Every entry in this file is a machine-learned estimate of what the listed functional would return, not a calculated or measured result. Some random noise has been added.

The surrogate r2SCAN prediction for the segregation energy (minimum dopant energy over interface sites minus its energy within the semiconductor) of Mn at an interstitial site at the junction of NiGe (MnP type) and Ge(001) (remark: an idealized interface) is -2.4 eV.
The surrogate r2SCAN result for the segregation energy per dopant atom of the IrO2/Si(111) interface with the Fe interstitial (remark: an idealized interface) is -2.27 eV.
Evaluating the interfacial segregation energy for a single Sb atom replacing Si at the junction of Hf5Ga3 and Si(001) (remark: an idealized interface) with surrogate r2SCAN gives -1.3 eV.
In surrogate r2SCAN, the interfacial segregation energy (energy at the preferred interface site, taking the semiconductor interior as zero) associated with the Y3Si5/Ge(001) heterointerface hosting an interstitial Li atom (remark: an idealized interface) is -0.36 eV.
For the energy of segregation (dopant at the optimal interface site minus dopant in the semiconductor) of Se substituting for Ge at an interface site in the PtSi (MnP type)/Ge(110) stack (remark: an idealized interface), surrogate r2SCAN yields -2.4 eV.
Entry for interstitial O where Ti2Cu3 meets Si(001) (remark: an idealized interface): surrogate r2SCAN interfacial dopant segregation energy = -0.8 eV.
With the surrogate r2SCAN functional, the interfacial segregation energy for interstitial Al at the interface that Si(111) forms with Sc5Si3 (Mn5Si3 type) (remark: an idealized interface) works out to -1.7 eV.
This section concerns one N atom in place of a host Si atom at the plane of contact between PtGe and Si(111) (remark: an idealized interface), whose best-site segregation energy in surrogate r2SCAN is -1.5 eV.
Here the best-site segregation energy (interface minus semiconductor interior) for the Hf2Cu/Si(110) heterointerface hosting interstitial Li (remark: an idealized interface) is given by surrogate r2SCAN as -0.1 eV.
Turning to the Al interstitial at the junction of TaRu (relaxed from COD 1523017) and Si(111) (remark: an idealized interface), the surrogate r2SCAN solute segregation energy (energy with the dopant at its preferred interface site less that with it in the semiconductor) amounts to -2.06 eV.
